According to ML-r²SCAN+U, K2CuMoF8 (C2, monoclinic) has an E_f of -2.70 eV/atom.
At the ML-r2SCAN meta-GGA level, YAg3Pd4 (P4/mmm, tetragonal) shows a predicted electronic band gap of 0.00 eV.